Q: What does ML-r²SCAN+rVV10 give for AuS3SrY (Cmcm, no. 63)?
A: The direction-averaged phonon thermal conductivity of the isotopically pure crystal at 300 K from the Boltzmann transport equation with r2SCAN is 1.24 W/m·K.